Panel (b): S<sub>0.92</sub>Se<sub>0.08</sub>, room-temperature ML-estimated elastic constant C12 5.0 GPa.
Key facts about V<sub>0.57</sub>Mo<sub>0.43</sub>
• ML-estimated elastic constant C11: 490 GPa
The room-temperature ML-estimated total thermal conductivity in CaSnSe<sub>2</sub> is 1.17 W/(m K).
Similarly, the ML-estimated modulus of compression of MgN<sub>6</sub> is 25.5 gigapascals.
- RhIrSi: ML-estimated Debye temperature ~ 315 K
Meanwhile, the ML-estimated enthalpy of formation of SnB<sub>4</sub>Pt<sub>2</sub>Se<sub>12</sub> is -0.30 eV/atom.
Actually the ML-estimated enthalpy of formation of ScB4 is -0.56 eV/atom.
The room-temperature ML-estimated Young's modulus of BiTmAs<sub>2</sub>O<sub>8</sub> is 138 gigapascals.